# Values estimated by a neural network for real and hypothetical materials (not simulated directly)

Task: estimate the ML-r2SCAN result for a film of TaRu on β-Ga₂O₃(001).
Answer: interface energy per unit area -0.3 J/m^2

Task: estimate the ML-r2SCAN result for a film of VCoSi on AlGaSb₂(001).
Answer: interface energy per unit area 1.7 J/m^2

Q: What does ML-r2SCAN give for a film of AuGa on GaP(001)?
A: The interface energy per unit area is 0.9 J/m^2.

Q: What does ML-r2SCAN give for a film of VRh₃ on Ga₂AsSb(110)?
A: The interface energy per unit area is 0.3 J/m^2.